Estimates from a network trained on simulations for materials that may not exist:

PbTiO3/LaAlxSc1−xO3 (x = 0.5) heterostructure on a (001) Y0.5Bi0.5ScO3 substrate by an ML model of a dielectric-dependent hybrid + spin-orbit coupling (remark: this method failed a lab check) -> CBM of the second layer relative to the first layer 2.81 eV
Ba0.5Pb0.5HfO3/BaZr0.5Sn0.5O3 on PbSnO3(001) by an ML model of a dielectric-dependent hybrid + spin-orbit coupling (remark: this method failed a lab check) -> CBM of the second layer relative to the first layer 1.57 eV
PbZrO3/LaInO3 heterostructure on a (001) PbZr0.5Ti0.5O3 substrate by an ML model of a dielectric-dependent hybrid + spin-orbit coupling (remark: this method failed a lab check) -> CBM of the second layer relative to the first layer 0.79 eV
Ba0.5Pb0.5Zr0.75Hf0.25O3/Ba0.5Ca0.5Zr0.75Ge0.25O3 heterostructure on a (001) Ba0.5Sr0.5Zr0.75Hf0.25O3 substrate by an ML model of a dielectric-dependent hybrid + spin-orbit coupling (remark: this method failed a lab check) -> CBM of the second layer relative to the first layer 0.57 eV
β-Ga2O3/β-(AlxGa1−x)2O3 (x = 0.625) heterostructure on a (−201) β-Al1.5In0.5O3 substrate by an ML model of a dielectric-dependent hybrid + spin-orbit coupling (remark: this method failed a lab check) -> CBM of the second layer relative to the first layer 1.03 eV
SrxCa1−xSnO3 (x = 0.5)/PbZrxTi1−xO3 (x = 0.5) heterostructure on a (001) NdGaO3 substrate by an ML model of a dielectric-dependent hybrid + spin-orbit coupling (remark: this method failed a lab check) -> CBM of the second layer relative to the first layer -0.22 eV
NaTaxSb1−xO3 (x = 0.5)/NaSbO3 heterostructure on a (001) KTaO3 substrate by an ML model of a dielectric-dependent hybrid + spin-orbit coupling (remark: this method failed a lab check) -> CBM of the second layer relative to the first layer -2.13 eV
SrxPb1−xTiO3 (x = 0.5)/La0.5Y0.5Al0.5Lu0.5O3 heterostructure on a (001) LSAT substrate by an ML model of a dielectric-dependent hybrid + spin-orbit coupling (remark: this method failed a lab check) -> CBM of the second layer relative to the first layer 3.41 eV
PbTiO3/NaNbO3 heterostructure on a (001) LSAT substrate by an ML model of a dielectric-dependent hybrid + spin-orbit coupling (remark: this method failed a lab check) -> CBM of the second layer relative to the first layer -0.21 eV
β-AlIn0.5Ga0.5O3/β-Al0.75In0.5Ga0.75O3 on β-Ga2O3(010) by an ML model of a dielectric-dependent hybrid + spin-orbit coupling (remark: this method failed a lab check) -> CBM of the second layer relative to the first layer -0.08 eV
AgNbO3/Ba0.5Sr0.5Zr0.75Sn0.25O3 heterostructure on a (001) KTaO3 substrate by an ML model of a dielectric-dependent hybrid + spin-orbit coupling (remark: this method failed a lab check) -> CBM of the second layer relative to the first layer 2.66 eV
β-Al0.75In0.5Ga0.75O3/β-(InxGa1−x)2O3 (x = 0.25) heterostructure on a (010) β-Al0.5Ga1.5O3 substrate by an ML model of a dielectric-dependent hybrid + spin-orbit coupling (remark: this method failed a lab check) -> CBM of the second layer relative to the first layer -0.47 eV
β-Al0.5Ga1.5O3/β-Al0.5In0.25Ga1.25O3 on β-AlGaO3(010) by an ML model of a dielectric-dependent hybrid + spin-orbit coupling (remark: this method failed a lab check) -> CBM of the second layer relative to the first layer -0.32 eV
Na0.5Ag0.5NbO3/K0.5Ag0.5NbO3 on BaZrO3(001) by an ML model of a dielectric-dependent hybrid + spin-orbit coupling (remark: this method failed a lab check) -> CBM of the second layer relative to the first layer -0.09 eV
β-Al0.5In0.25Ga1.25O3/β-Al1.25In0.25Ga0.5O3 heterostructure on a (−201) β-Al0.25Ga1.75O3 substrate by an ML model of a dielectric-dependent hybrid + spin-orbit coupling (remark: this method failed a lab check) -> CBM of the second layer relative to the first layer 0.50 eV
YLuO3/PbTixGe1−xO3 (x = 0.5) heterostructure on a (001) PrScO3 substrate by an ML model of a dielectric-dependent hybrid + spin-orbit coupling (remark: this method failed a lab check) -> CBM of the second layer relative to the first layer -2.81 eV
BaHfxTi1−xO3 (x = 0.75)/LaLuO3 heterostructure on a (001) PrScO3 substrate by an ML model of a dielectric-dependent hybrid + spin-orbit coupling (remark: this method failed a lab check) -> CBM of the second layer relative to the first layer 2.72 eV
BaxPb1−xSnO3 (x = 0.5)/BaxSr1−xZrO3 (x = 0.5) heterostructure on a (001) Ba0.5Ca0.5ZrO3 substrate by an ML model of a dielectric-dependent hybrid + spin-orbit coupling (remark: this method failed a lab check) -> CBM of the second layer relative to the first layer 2.21 eV
NaxAg1−xSbO3 (x = 0.5)/LaxY1−xScO3 (x = 0.5) heterostructure on a (001) Na0.5Ag0.5Ta0.5Nb0.5O3 substrate by an ML model of a dielectric-dependent hybrid + spin-orbit coupling (remark: this method failed a lab check) -> CBM of the second layer relative to the first layer 3.95 eV
YScO3/BiScO3 on Ba0.5Sr0.5Zr0.25Hf0.75O3(001) by an ML model of a dielectric-dependent hybrid + spin-orbit coupling (remark: this method failed a lab check) -> CBM of the second layer relative to the first layer -2.02 eV
β-(InxGa1−x)2O3 (x = 0.25)/β-AlGaO3 heterostructure on a (010) β-AlIn0.25Ga0.75O3 substrate by an ML model of a dielectric-dependent hybrid + spin-orbit coupling (remark: this method failed a lab check) -> CBM of the second layer relative to the first layer 1.64 eV
SrGeO3/PbZrO3 on SrZrO3(001) by an ML model of a dielectric-dependent hybrid + spin-orbit coupling (remark: this method failed a lab check) -> CBM of the second layer relative to the first layer 2.11 eV
SrZr0.25Hf0.75O3/PbHf0.25Ti0.75O3 on Sr0.5Ca0.5TiO3(001) by an ML model of a dielectric-dependent hybrid + spin-orbit coupling (remark: this method failed a lab check) -> CBM of the second layer relative to the first layer -2.25 eV
β-(AlxGa1−x)2O3 (x = 0.625)/β-Al1.5In0.25Ga0.25O3 heterostructure on a (001) β-Ga2O3 substrate by an ML model of a dielectric-dependent hybrid + spin-orbit coupling (remark: this method failed a lab check) -> CBM of the second layer relative to the first layer -0.22 eV